Estimates for ideal, clean interfaces

1. orthorhombic NiB(110)/cubic Co<sub>2</sub>FeAl(110): surrogate r²SCAN+rVV10 work of separation W<sub>sep</sub> 3.9 J/m^2
2. P6/mmm ZrB2(10-11) on I4/mcm CuAl2(110): surrogate r²SCAN+rVV10 work of separation W<sub>sep</sub> 2.66 J/m^2
3. cubic VH<sub>2</sub>(111)/cubic ZnSe(111)A: surrogate r²SCAN+rVV10 (remark: this method failed a lab check: work of separation) work of separation W<sub>sep</sub> 0.66 J/m^2
4. cubic PbS(111)/hexagonal CdS(11-20): surrogate r²SCAN+rVV10 work of separation W<sub>sep</sub> 0.42 J/m^2
5. orthorhombic TlAgTe(100)/rhombohedral MgTiO<sub>3</sub>(01-12): surrogate r²SCAN+rVV10 work of separation W<sub>sep</sub> 0.49 J/m^2
6. Fddd TiSi2(010) on P63/mmc Ti(10-10): surrogate r²SCAN+rVV10 work of separation W<sub>sep</sub> 4.34 J/m^2
7. R3m GeTe(11-20) on P-3m1 MgI2(0001): surrogate r²SCAN+rVV10 work of separation W<sub>sep</sub> 0.18 J/m^2
8. P63/mmc Ru(10-11) on I41/amd Sn(101): surrogate r²SCAN+rVV10 work of separation W<sub>sep</sub> 3.47 J/m^2
9. Pm-3m CuAu3(110) on P4/mmm NbIr(110): surrogate r²SCAN+rVV10 work of separation W<sub>sep</sub> 3.49 J/m^2
10. P6222 CrSi2(10-10) on P4/nmm BaZrN2(001): surrogate r²SCAN+rVV10 work of separation W<sub>sep</sub> 2.12 J/m^2
11. Pm-3m MgPd(110) on P63/mmc YCuO2(11-20): surrogate r²SCAN+rVV10 (remark: this method failed a lab check: work of separation) work of separation W<sub>sep</sub> 1.23 J/m^2
12. tetragonal Mo<sub>5</sub>Ge<sub>3</sub>(101)/cubic Ir(111): surrogate r²SCAN+rVV10 work of separation W<sub>sep</sub> 4.55 J/m^2